Machine-learning estimates for possibly hypothetical materials (not simulated directly).

Crystal, Functional, Remark, E-modulus [GPa]
"non-crystalline Se-Si-Zr (30 at.% Si and 5 at.% Zr, balance Se)", ML-r²SCAN+rVV10, a learned potential made the glass, 14.3
amorphous Ti40Pb37Ta23 oxide, ML-r²SCAN+rVV10, a learned potential made the glass, 61
"non-crystalline S-Se-Ge-Sn (27 at.% Se, 20 at.% Ge and 5 at.% Sn, balance S)", ML-r²SCAN+rVV10, a learned potential made the glass, 13.6
non-crystalline (Si0.65Hf0.35)O2, ML-r²SCAN+rVV10, a learned potential made the glass, 77
"non-crystalline Te-Sb-In-Ag (20 at.% Sb, 20 at.% In and 7 at.% Ag, balance Te)", ML-r²SCAN+rVV10, a learned potential made the glass, 26.1
"non-crystalline Se-Sb-Zn (37 at.% Sb and 4 at.% Zn, balance Se)", ML-r²SCAN+rVV10, a learned potential made the glass, 20.2
amorphous Si40B60 at 2.267 g/cm³, ML-r²SCAN+rVV10, a learned potential made the glass, 166
"a-Fe-Co-P-Ta (36 at.% Co, 16 at.% P and 5 at.% Ta, balance Fe)", ML-r2SCAN, a learned potential made the glass; the modulus is about 15% above a fully relaxed glass's, 158
amorphous Fe51Ge31Hf18 oxide, ML-r²SCAN+rVV10, a learned potential made the glass, 92
amorphous Hf13Te59As28, ML-r²SCAN+rVV10, a learned potential made the glass, 23.3
non-crystalline tin gallium lutetium zinc oxide (Sn0.44Ga0.29Lu0.14Zn0.13O1.655), ML-r²SCAN+rVV10, a learned potential made the glass, 122
"non-crystalline S-Te-In (41 at.% Te and 15 at.% In, balance S)", ML-r²SCAN+rVV10, a learned potential made the glass, 24.7
non-crystalline Si-Mg-B-O (cation ratio Si:Mg:B = 85:9:6), ML-r²SCAN+rVV10, a learned potential made the glass, 66
non-crystalline potassium hafnium yttrium oxide (K0.6Hf0.32Y0.08O1.06), ML-r²SCAN+rVV10, a learned potential made the glass, 46.8
amorphous Ta74Sc14S8La4 oxide, ML-r²SCAN+rVV10, a learned potential made the glass, 87
"non-crystalline Ge-Se-Ga-Te (26 at.% Se, 23 at.% Ga and 7 at.% Te, balance Ge)", ML-r²SCAN+rVV10, a learned potential made the glass, 57